# Properties predicted by machine learning for possibly hypothetical materials (not calculations)

## FeBe4O in Immm
ML-DFT (r2SCAN) results
phonon-limited resistivity at 300 K: 31 μΩ cm